compound & symmetry & system & functional & remark & result \\
\hline
In$_2$Mo$_4$O$_{15}$ & P2$_1$/c & Mo-on-In antisite defect (Mo$_\text{In}$) & ML-HSE06 & further charges may be stable & (+/0) donor level above the valence band 3.22 eV \\
ordered Sr$_{1.5}$Ca$_{0.5}$Sn(011) surface & Ibam & from the bulk band edges & ML-r²SCAN & - & E$_{vac}$ − E$_{VBM}$ 3.17 eV \\
Si(100)/Ru$_2$B$_3$ interface, with segregated Pd & - & - & ML-r2SCAN with HSE06 band edges & this method failed a lab check & Schottky barrier Φ$_n$ 0.58 eV \\
Cu$_3$Au(111)/Hf-terminated SrHfO$_3$(101) & - & - & ML-r2SCAN+rVV10 & this method failed a lab check & work of separation 1.21 J/m2 \\
InGeS & R$\bar{3}$m & - & ML-r²SCAN & - & G-modulus 18.4 GPa \\
bilayer CaMgP2Se6 & - & - & ML-r2SCAN+rVV10 & this method failed a lab check & work of separation 0.222 J/m2 \\
Sr$_3$Ga$_2$O$_6$ & I4/mmm & interstitial Co atom (Co$_\text{i}$) & an ML model of the study of a defect (r2SCAN, against HSE06's band edges) & further charges may be stable & defect formation enthalpy at mid-gap E$_F$ under the growth conditions most favourable to the defect 1.92 eV \\
ordered Hf$_{0.5}$Zr$_{0.5}$Cr$_2$(210) surface & F$\bar{4}$3m & - & ML-r²SCAN & - & E$_{surf}$ 2.30 J/m2 \\